Task: estimate the ML-RPBE result for a (310) slab of Ru₂Cr(BO₃)₃ (space group C2/c).
Answer: adsorption energy of H by RPBE -0.79 eV

Q: What does ML-r2SCAN give for Sn(PO₄)Cl (space group C2/c)?
A: The mean lattice thermal conductivity with one isotope of each element at 300 K by the Boltzmann equation in r2SCAN is 4.0 W/(m K).

Task: estimate the ML-HSE06 result for (H₃O)₄RhHfF₁₂ (space group P1̄).
Answer: predicted band gap 2.72 eV

Q: What does ML-DD-RSH-CAM with spin-orbit coupling give for Na₇Mg₂ZnSb₇Te₁₇ (space group Fd3̄m)?
A: The predicted band gap is 0.83 eV.

Q: What does ML-HSE06 give for amorphous Si₂₅.₈Mg₁₂.₁O₅₉N₃.₁ (remark: a learned potential made the glass)?
A: The predicted gap with tail states is 4.96 eV.

Task: estimate the ML-HSE06 result for a (001) slab of Ra₂AmSbO₆ (space group P4̄) (from the bulk band edges).
Answer: ionization potential 3.53 eV

Task: estimate the ML-r2SCAN+U result for Na7U5Si4O24 (space group P-1).
Answer: hole mass 48 m_e

Task: estimate the ML model of a dielectric-dependent hybrid + SOC result for LaGaO₃/Sr₀.₅Pb₀.₅Sn₀.₅Ti₀.₅O₃ on BaZr₀.₅Sn₀.₅O₃(001) (remark: this method failed a lab check).
Answer: electron barrier from the first layer into the second -0.72 eV

Q: What does ML-r2SCAN give for a (011̄2) slab of CoSi₃ (space group R3̄m)?
A: The work function is 4.92 eV.

Task: estimate the ML-r2SCAN result for the (0001) surface of NiO (space group P63/mmc).
Answer: surface energy 1.64 J/m²

Task: estimate the ML-HSE06 result for Sc2CoPO6 (space group R-3).
Answer: predicted band gap 3.79 eV

Task: estimate the ML-r2SCAN result for RbCeRuH₆ (space group F4̄3m).
Answer: formation energy -0.50 eV per atom

Q: What does an ML model of a dielectric-dependent hybrid + SOC give for CaZrO3/Ba0.5Ca0.5SnO3 on SrZr0.5Sn0.5O3(001) (remark: this method failed a lab check)?
A: The hole barrier from the first layer into the second is 0.24 eV.

Task: estimate the ML-r2SCAN result for the (100) surface of InGaO3 (space group Pbcm) (from the bulk band edges).
Answer: ionization potential 7.27 eV

Task: estimate the ML-r2SCAN result for the (11-1) surface of La6RuSe5 (space group C2/m).
Answer: work function 2.62 eV

Task: estimate the ML-r2SCAN+U result for ZnSr₄CoO₆ (space group R3m).
Answer: shear modulus 49 GPa